According to ML-r2SCAN+rVV10, the (201) facet of ScPdSi in Pnma, no. 62 has a surface energy σ of 1.93 J/m^2.

According to ML-HSE06 hybrid DFT, lithium iron arsenate in I-4, no. 82 has a clamped-ion dielectric permittivity ε(∞) of 2.84.

According to ML-r2SCAN meta-GGA, the (0001) facet of magnesium tetraborate in P6<sub>1</sub>22, no. 178 has an ionization potential (IP) of 7.55 eV.

According to ML-r2SCAN meta-GGA, AlZrTe2 in P-3m1 has a bulk modulus B<sub>0</sub> of 41.9 GPa.

At the ML-r2SCAN meta-GGA level, Na3InGa6S9O3 in P-31c shows an average linear thermal expansion coefficient at room temperature of 13.0 10⁻⁶/K.

At the ML-r2SCAN meta-GGA level, an YGe/AlGaAs<sub>2</sub>(001) Schottky junction shows an interfacial energy σ of -0.42 J/m^2.

At the ML-r2SCAN+rVV10 level, the (011) facet of cadmium orthogermanate in Pnma, no. 62 (from the bulk band edges) shows an ionization potential (IP) of 6.47 eV.

At the ML-DFT (PBEsol) level, La<sub>10</sub>Cu<sub>4</sub>Bi<sub>5</sub>SbTe<sub>5</sub> in R3m, no. 160 shows a shear modulus G of 31.6 GPa.

At the ML-r2SCAN+rVV10 level, Ra2HfS4 in I4/mmm shows a m<sub>h</sub>* of 1.18 m_e.

At the ML-r2SCAN meta-GGA level, a Hf<sub>5</sub>Ge<sub>3</sub>/3C-SiC(100) Schottky junction shows an interfacial energy σ of 1.81 J/m^2.

At the ML-HSE06 with spin-orbit coupling where it matters, over all directions level, KAg<sub>2</sub>NbS<sub>4</sub> in Ama2, no. 40 (carriers: both) shows an effective mass of electrons of 2.19 m_e.

At the ML-HSEsol level, RbAg3Cu4Al8C16 in I-4 shows an estimated band-gap energy of 1.11 eV.

At the ML-r2SCAN+rVV10 with HSE06 band edges level, a film of TiN(001) on baddeleyite-type HfO<sub>2</sub>(111) shows an n-type barrier height of 1.05 eV.

According to ML-r2SCAN meta-GGA, amorphous Y<sub>0.39</sub>Bi<sub>0.33</sub>Ti<sub>0.28</sub>O<sub>1.64</sub> (remark: a learned potential made the glass) has a total dielectric constant (electronic + ionic) of 23.5.

At the ML-r2SCAN meta-GGA level, Ge and Cu on each other's sites in Cu<sub>8</sub>Ge<sub>3</sub> in R-3c, no. 167 (charge: 0) shows a close anti-site pair energy of 0.88 eV.

According to ML-HSE06 hybrid DFT, Pu<sub>6</sub>HfCl<sub>10</sub> in P1, no. 1 has an estimated band-gap energy of 0.30 eV.

According to ML-r2SCAN+U+rVV10, the (001) facet of magnesium cobaltite in I4<sub>1</sub>/amd, no. 141 has an ionization potential (IP) of 5.42 eV.

At the ML-r2SCAN+rVV10 level, amorphous Te66Mg24Zr10 oxide (remark: a learned potential made the glass) shows a per-atom formation energy of -1.70 eV atom⁻¹.

According to ML-r2SCAN meta-GGA, a WB/GaP(100) Schottky junction has an interfacial energy σ of 1.88 J/m^2.

At the ML-RPBE level, the (11-3) facet of Cr<sub>3</sub>NiAs<sub>4</sub> in P2/m, no. 10 shows an energy of carbon adsorption with the revised Perdew–Burke–Ernzerhof (RPBE) functional of 3.14 eV.

According to ML-r2SCAN on a learned potential's paths, Cs vacancy diffusion in Cs<sub>2</sub>Bi<sub>2</sub>(SeO<sub>3</sub>)<sub>3</sub>F<sub>2</sub> in Cm, no. 8 (ion charge: 1, path: the easiest) has a barrier height for migration of 0.76 eV.

According to ML-RPBE, the (111) facet of ordered Ga<sub>0.875</sub>In<sub>0.125</sub> in Fm-3m, no. 225 has an energy of oxygen adsorption with the revised Perdew–Burke–Ernzerhof (RPBE) functional of 0.30 eV.

According to ML-r2SCAN+U, BaYNiFeO<sub>5</sub> in P4mm, no. 99 (remark: without LO-TO splitting) has a highest Γ-point phonon frequency of 679 1/cm.

According to ML-r2SCAN+U, Rb<sub>2</sub>Cu<sub>6</sub>Ti<sub>3</sub>GeO<sub>12</sub> in P-1, no. 2 has a static dielectric constant of 13.1.

According to ML-r2SCAN meta-GGA, NbCo2Ni5PdRh6 in R3m has a formation energy per atom of -0.08 eV atom⁻¹.

At the ML-HSE06 hybrid DFT level, the N self-interstitial (N<sub>i</sub>) in Na<sub>4</sub>TaP<sub>3</sub>W<sub>4</sub>N<sub>16</sub> in C2/c, no. 15 (remark: further charges may be stable) shows an acceptor ionization energy (0/−) of 1.80 eV.

According to ML-r2SCAN with HSE06 band edges, a CoSi/AlN(000-1) Schottky junction (remark: this method failed a lab check) has an n-type barrier height of 1.79 eV.

According to ML-r2SCAN meta-GGA, amorphous Si<sub>0.66</sub>La<sub>0.25</sub>Y<sub>0.09</sub>O<sub>x</sub>N<sub>y</sub> (N/(N+O) = 0.06) (remark: a learned potential made the glass) has a ΔE<sub>form</sub> of -3.08 eV atom⁻¹.

At the ML-r2SCAN+rVV10 with HSE06 band edges level, cubic RbF(100) on a cubic ZnAl<sub>2</sub>O<sub>4</sub>(110) substrate shows a valence band offset ΔE<sub>v</sub> (positive if lower in the substrate) of -1.28 eV.

At the ML-r2SCAN meta-GGA level, Zr<sub>2</sub>PtO<sub>6</sub> in P4<sub>2</sub>/mnm, no. 136 shows a formation energy per atom of -2.61 eV atom⁻¹.

At the ML-r2SCAN+rVV10 level, the As<sub>2</sub>S<sub>3</sub> homobilayer (remark: this method failed a lab check) shows a work of adhesion of 0.261 J/m^2.

At the ML-r2SCAN meta-GGA level, Pt and Pd on each other's sites in Pd<sub>2</sub>Pt in I4/mcm, no. 140 (charge: 0) shows a close anti-site pair energy of 0.23 eV.